Surrogate-model predictions for materials that may not exist (not simulated directly).

ML-RPBE run on VNiP2 (Pmc2_1, orthorhombic), (110) surface finished: H adsorption energy (RPBE) = -0.2 eV
ML-r2SCAN with HSE06's shift run on amorphous As30Ge30Na40 (remark: a learned potential made the glass; this method failed a lab check) finished: predicted E_g (Tauc) = 1.2 eV
ML-RPBE run on NbNi6Si (Pm-3m, cubic), (100) surface finished: adsorption energy of OH calculated with the RPBE functional = -1.0 eV
ML-r²SCAN run on NiAu7 (I4/mmm, tetragonal) finished: predicted band gap E_g = 0.0 eV
ML-r²SCAN run on Er5Sb (P-1, triclinic) finished: shear modulus = 30 GPa
ML-r2SCAN+rVV10 run on Sn2MoS7 (P-1, triclinic) finished: ΔH_f = -0.4 eV per atom
ML-r2SCAN+rVV10 with HSE06 band edges run on BeSe (100)/PbTe (110) heterojunction finished: VBM of BeSe relative to PbTe = -0.6 eV
ML-r2SCAN+rVV10 with HSE06 band edges run on WSe2 (0001)/NdSe2 (100) heterojunction (remark: 4f levels left out) finished: VBM of WSe2 relative to NdSe2 = 0.2 eV
ML-r2SCAN+rVV10 with HSE06 band edges run on ZrTe (10-10)/B3 MgTe (110) interface (remark: this method failed a lab check) finished: Schottky barrier height for electrons = 1.8 eV
ML-r2SCAN+rVV10 run on Sr2Ca2BiSbSe (I4mm) finished: incompressibility = 39 GPa
ML-r²SCAN run on VNiPt (Imm2, orthorhombic) finished: ΔH_f = -0.4 eV per atom
an ML model of the study of adsorption in HSE06+D4 (starting from r2SCAN's structures) run on Rh5Ir (C2/m, monoclinic), (11-1) surface finished: C adsorption energy (HSE06+D4) = 1.4 eV